MgAlSnSe4 [I-4], interstitial H, in the growth that favours it most; ML-r2SCAN+rVV10 with HSE06 band edges (remark: further charges may be stable); defect formation energy with EF halfway between the VBM and CBM: 1.10 eV
Al₃GaSb₄ [P-43m], silicon substitutional on antimony (Si(Sb)); an ML model of the study of a defect (r2SCAN+rVV10, against HSE06's band edges) (remark: further charges may be stable); formation energy of the defect with the Fermi level at mid-gap, under growth conditions that favour it: 0.52 eV
LiNaHgGeS4 [I-4], Fe on Ge's site, in the growth that favours it most; ML-r2SCAN with HSE06 band edges (remark: further charges may be stable); defect formation energy with EF halfway between the VBM and CBM: 0.85 eV
Al₄CO₄ [Cmc2₁], fluorine substitutional on oxygen (F(O)), in the growth limit that most favours this defect; ML-r2SCAN with HSE06 band edges (remark: further charges may be stable); defect formation energy with EF halfway between the VBM and CBM: 0.33 eV
CdCu₂GeTe₂Se₂ [C2], fluorine substitutional on tellurium (F(Te)), in the growth limit that most favours this defect; ML-r2SCAN+rVV10 with HSE06 band edges (remark: further charges may be stable); defect formation energy with EF halfway between the VBM and CBM: 1.49 eV
CuNiGaS3 [C2221], Ni on Ga's site, in the growth that favours it most; ML-r2SCAN with HSE06 band edges (remark: further charges may be stable); defect formation energy with EF halfway between the VBM and CBM: 0.21 eV
Y₂O₂Te [I4/mmm], tellurium self-interstitial (Teᵢ), in the growth limit that most favours this defect; ML-r2SCAN with HSE06 band edges (remark: further charges may be stable); defect formation energy with EF halfway between the VBM and CBM: 2.49 eV
Cd₃MgO₄ [P-43m], titanium substitutional on oxygen (Ti(O)), in the growth limit that most favours this defect; ML-r2SCAN with HSE06 band edges (remark: further charges may be stable); defect formation energy with EF halfway between the VBM and CBM: 2.53 eV
MgSnP2 [I-42d], Mg vacancy, in the growth that favours it most; ML-r2SCAN with HSE06 band edges (remark: further charges may be stable); defect formation energy with EF halfway between the VBM and CBM: 2.46 eV
AlAgSe₂ [I-42d], arsenic substitutional on selenium (As(Se)), in the growth limit that most favours this defect; ML-r2SCAN+rVV10 with HSE06 band edges (remark: further charges may be stable); defect formation energy with EF halfway between the VBM and CBM: 0.96 eV
BiIrSe [P213], I on Se's site, in the growth that favours it most; ML-r2SCAN with HSE06 band edges (remark: further charges may be stable); defect formation energy with EF halfway between the VBM and CBM: 1.54 eV
LaCuTeS [P21/c], Mg on La's site, in the growth that favours it most; ML-r2SCAN with HSE06 band edges (remark: further charges may be stable); defect formation energy with EF halfway between the VBM and CBM: 1.08 eV
half-Heusler RuTaSb, interstitial lithium atom (Liᵢ), in the growth limit that most favours this defect; ML-r2SCAN with HSE06 band edges (remark: further charges may be stable); defect formation energy with EF halfway between the VBM and CBM: 0.93 eV
Ge₂TeSe [Pm], interstitial fluorine atom (Fᵢ); an ML model of the study of a defect (r2SCAN+rVV10, against HSE06's band edges) (remark: further charges may be stable); formation energy of the defect with the Fermi level at mid-gap, under growth conditions that favour it: 0.59 eV
Cs2Cu2HfTe4 [C222], Hf vacancy, in the growth that favours it most; ML-r2SCAN+rVV10 with HSE06 band edges (remark: further charges may be stable); defect formation energy with EF halfway between the VBM and CBM: 1.32 eV
Cd₄MgS₅ [I-4], aluminum substitutional on magnesium (Al(Mg)), in the growth limit that most favours this defect; ML-r2SCAN+rVV10 with HSE06 band edges (remark: further charges may be stable); defect formation energy with EF halfway between the VBM and CBM: -0.81 eV
Al₃InSb₄ [I-42m], aluminum monovacancy (V(Al)), in the growth limit that most favours this defect; ML-r2SCAN+rVV10 with HSE06 band edges (remark: further charges may be stable); defect formation energy with EF halfway between the VBM and CBM: 1.98 eV
Cs9PTe3 [Pm-3m], P vacancy, in the growth that favours it most; ML-r2SCAN+rVV10 with HSE06 band edges (remark: further charges may be stable); defect formation energy with EF halfway between the VBM and CBM: 0.22 eV
ZnS [P212121], interstitial H, in the growth that favours it most; ML-r2SCAN with HSE06 band edges (remark: further charges may be stable); defect formation energy with EF halfway between the VBM and CBM: 1.99 eV
NaInBr3 [P-3], Te on Br's site, in the growth that favours it most; ML-r2SCAN+rVV10 with HSE06 band edges (remark: further charges may be stable); defect formation energy with EF halfway between the VBM and CBM: 1.16 eV
SnCd₂GeP₄ [I-4], antimony substitutional on tin (Sb(Sn)), in the growth limit that most favours this defect; ML-r2SCAN with HSE06 band edges (remark: further charges may be stable); defect formation energy with EF halfway between the VBM and CBM: 0.87 eV
SrZr4(PO4)6 [R-3], Zr on Sr's site, in the growth that favours it most; ML-r2SCAN with HSE06 band edges (remark: further charges may be stable); defect formation energy with EF halfway between the VBM and CBM: 2.36 eV
PbHf₃O₈ [P2], lead self-interstitial (Pbᵢ), in the growth limit that most favours this defect; ML-r2SCAN with HSE06 band edges (remark: further charges may be stable); defect formation energy with EF halfway between the VBM and CBM: 2.73 eV
LiMgGeOsO6 [Pnn2], Cl on O's site, in the growth that favours it most; ML-r2SCAN with HSE06 band edges (remark: further charges may be stable); defect formation energy with EF halfway between the VBM and CBM: 2.17 eV
SnTiO₄ [I4₁md], bromine substitutional on oxygen (Br(O)), in the growth limit that most favours this defect; ML-r2SCAN with HSE06 band edges (remark: further charges may be stable); defect formation energy with EF halfway between the VBM and CBM: 1.68 eV
In₄Na₃CsTe₈ [Pccm], tellurium monovacancy (V(Te)), in the growth limit that most favours this defect; ML-r2SCAN with HSE06 band edges (remark: further charges may be stable); defect formation energy with EF halfway between the VBM and CBM: 1.04 eV
MgGeN2 [Pna21], interstitial C; an ML model of the study of a defect (r2SCAN, against HSE06's band edges, with one trapped carrier's self-interaction removed) (remark: further charges may be stable); formation energy of the defect with the Fermi level at mid-gap, under growth conditions that favour it: 5.48 eV
FeTlTi₃Sb₃Te₁₂ [P3m1], interstitial hydrogen atom (Hᵢ); an ML model of the study of a defect (r2SCAN+rVV10, against HSE06's band edges) (remark: further charges may be stable); formation energy of the defect with the Fermi level at mid-gap, under growth conditions that favour it: 1.29 eV
Ge₇Se₂₅ [P1], silicon substitutional on germanium (Si(Ge)), in the growth limit that most favours this defect; ML-r2SCAN with HSE06 band edges (remark: further charges may be stable); defect formation energy with EF halfway between the VBM and CBM: 0.06 eV
NbO₅As [P4/n], interstitial hydrogen atom (Hᵢ), in the growth limit that most favours this defect; ML-r2SCAN with HSE06 band edges (remark: further charges may be stable); defect formation energy with EF halfway between the VBM and CBM: -0.15 eV
Ge₈Se₇S [P-1], gallium substitutional on germanium (Ga(Ge)), in the growth limit that most favours this defect; ML-r2SCAN+rVV10 with HSE06 band edges (remark: further charges may be stable); defect formation energy with EF halfway between the VBM and CBM: 0.86 eV
Al₄CaO₇ [Pmn2₁], aluminum self-interstitial (Alᵢ), in the growth limit that most favours this defect; ML-r2SCAN with HSE06 band edges (remark: further charges may be stable); defect formation energy with EF halfway between the VBM and CBM: -0.95 eV